Estimated by a model fitted to DFT

Within estimated r2SCAN+rVV10, a cubic LaAlO3 (110)/SnSb2Te4 (0001) stack is found to have a work of interfacial separation of 0.36 J/m^2.
Au (001) deposited on N-terminated ε-Fe2N-structured Ta2N (11−21) was studied in estimated r2SCAN+rVV10 (remark: this method has passed no lab check, and failed one on pairs that react), where its work of separation (WoS) equals 1.74 J/m^2.
a Ti9Se2 (100)/PtCoO2 (01-12) stack was studied in estimated r2SCAN+rVV10, where its work of interfacial separation equals 4.7 J/m^2.
Within estimated r2SCAN+rVV10, a Ti3AlC2 (0001)/SrSe (100) stack (remark: this method failed a lab check: work of separation) is found to have a work of interfacial separation of 1.26 J/m^2.
a Cu (100)/BaAg5 (11-21) stack was studied in estimated r2SCAN+rVV10, where its work of interfacial separation equals 2.17 J/m^2.
Within estimated r2SCAN+rVV10, a TaIr3 (111)/InSb (111)A stack (remark: this method failed a lab check: work of separation) is found to have a work of interfacial separation of 2.5 J/m^2.
Within estimated r2SCAN+rVV10, a ThP (100)/CdCN2 (11-20) stack (remark: this method failed a lab check: work of separation) is found to have a work of interfacial separation of 1.08 J/m^2.
a NbGa3 (001)/Mg (10-10) stack was studied in estimated r2SCAN+rVV10, where its work of interfacial separation equals 2.1 J/m^2.
Within estimated r2SCAN+rVV10, a Co2AlSi2 (01-11)/AlAs (110) stack (remark: this method failed a lab check: work of separation) is found to have a work of interfacial separation of 1.82 J/m^2.
a MnPt (110)/Cu (110) stack was studied in estimated r2SCAN+rVV10, where its work of interfacial separation equals 3.15 J/m^2.
a KNdS2 (0001)/RbYS2 (0001) stack was studied in estimated r2SCAN+rVV10, where its work of interfacial separation equals 1.21 J/m^2.
Zr (0001) deposited on B-terminated aluminium diboride-structured VB2 (0001) was studied in estimated r2SCAN+rVV10 (remark: this method has passed no lab check, and failed one on pairs that react), where its work of separation (WoS) equals 5.92 J/m^2.